Estimates, from a fitted model

Table. ML-estimated band-gap energy [eV].
CsGeF5: 8.3
EuHBr0.25I0.75: 2.3
Cr0.9Au0.1Cl3 (P3212): 1.8
Ba2SiTe1.94Se0.06S2: 2.3
Cs2VAgSe4: 1.4
CsBiCdTe3 (Cmcm): 0.9
Cu1.73Ni0.27O: 2.4
AgSb0.1As0.9S2 (Fm-3m): 2.0
MnMgTeS6: 1.7
Zr2PdS6: 1.2
Cs2Mo1.8W0.2O7: 3.4
S0.06Te0.94F4: 5.3
PdBa2Se2S2: 1.1
Al3Zn2CsO7: 5.2
P0.25Ta0.75PbSe2: 0.46
P2H2PbC2S2Br2: 2.7
AlMg2LiS4: 4.7
CeSrP2: 0.9
Na2CdSn2S6: 2.6
barium diselenite (BaSe2O5): 4.4
Cs2SnBr1.83Cl4.17: 3.8
TbIO: 4.5
SnGa2Te3: 0.68
GaZnAsO: 1.6